Estimates for ideal, clean interfaces

| Compound | Functional | Remark | Result |
|---|---|---|---|
| tetragonal Cu₂HgSiTe₄(001)/TiO₂(100) (P4₂/mnm) interface | surrogate r2SCAN+rVV10 | - | work of interfacial separation 0.36 J/m^2 |
| P63/mmc Mg(10-10) on Cmcm SrSn(010) | surrogate r2SCAN+rVV10 | - | work of interfacial separation 1.04 J/m^2 |
| hexagonal Nb₂AlC(0001)/cubic ScPt₃(100) interface | surrogate r2SCAN+rVV10 | - | work of interfacial separation 5.75 J/m^2 |
| Fm-3m Cu(100) on Pm-3m HfIr3(111) | surrogate r2SCAN+rVV10 | - | work of interfacial separation 3.95 J/m^2 |
| hexagonal YCu₅(0001)/tetragonal ZrS(001) interface | surrogate r2SCAN+rVV10 | - | work of interfacial separation 1.58 J/m^2 |
| cubic ZrMo₂(100)/orthorhombic Sb₂S₃(100) interface | surrogate r2SCAN+rVV10 | this method failed a lab check: work of separation | work of interfacial separation 3.49 J/m^2 |
| Fm-3m Pt(110) on P63/mmc Al5C3N(0001) | surrogate r2SCAN+rVV10 | this method failed a lab check: work of separation | work of interfacial separation 2.93 J/m^2 |
| P-3m1 Ta2C(01-11) on Fm-3m NdSe(100) | surrogate r2SCAN+rVV10 | - | work of interfacial separation 1.9 J/m^2 |
| hexagonal close-packed Lu(101̄0)/face-centered cubic Pt(100) interface | surrogate r2SCAN+rVV10 | - | work of interfacial separation 6.01 J/m^2 |
| 3C-Ag(100)/bcc Cr(100) interface | surrogate r2SCAN+rVV10 | - | work of interfacial separation 3.12 J/m^2 |
| film of Ti(0001) on Sr-terminated SrMoO₃(001) | surrogate r2SCAN+rVV10 | this method has passed no lab check, and failed one on pairs that react | work of separation (WoS) 1.92 J/m^2 |
| inverse perovskite Ti₃InN(100)/orthorhombic YF₃(010) interface | surrogate r2SCAN+rVV10 | this method failed a lab check: work of separation | work of interfacial separation 0.64 J/m^2 |
| Pa-3 CuS2(100) on I4/mmm Sr2TiO4(001) | surrogate r2SCAN+rVV10 | this method failed a lab check: work of separation | work of interfacial separation 0.57 J/m^2 |
| cubic ZrMo₂(110)/hexagonal Mo₂GaC(101̄0) interface | surrogate r2SCAN+rVV10 | - | work of interfacial separation 4.07 J/m^2 |
| hexagonal YCu₅(112̄1)/B2 SmRh(111) interface | surrogate r2SCAN+rVV10 | - | work of interfacial separation 3.19 J/m^2 |
| tetragonal TlInTe₂(211)/cubic PbSe(100) interface | surrogate r2SCAN+rVV10 | - | work of interfacial separation 0.41 J/m^2 |